Estimates, from a fitted model

# ML-estimated highest phonon frequency [cm-1]; ML-estimated θ_D [kelvin]; ML-estimated thermal conductivity κ [W/(m K)]; ML-estimated Young modulus [gigapascals]; ML-estimated volume per atom [Å³]
hexagonal scandium iron sulfide Sc6FeS2 (P-62m) 320 365 2.94 117 19.19
lanthanum molybdenum oxide LaMoO3 650 421 4.98 176 12.80
Ni2V0.36P1.64O7 1200 570 3.97 160 10.82
H2 S3 Se2 1800 173 1.48 14.8 20.1
Os1 Si3 460 463 21.4 267 13.79
iron molybdenum oxide Fe2MoO6 850 517 6.2 180 10.97
AuSiO 860 246 4.07 84 16.68
rubidium sodium scandium fluoride RbNa2ScF6 560 363 1.59 57 15.14